Estimated by a model fitted to DFT

According to surrogate r2SCAN+rVV10, cubic Ir (110) grown on hexagonal PtSn (10-10) has a work of interfacial separation of 3.2 J/m². At the surrogate r2SCAN+rVV10 level, cubic CoSi2 (110) grown on cubic ScAs (100) shows a work of interfacial separation of 1.8 J/m².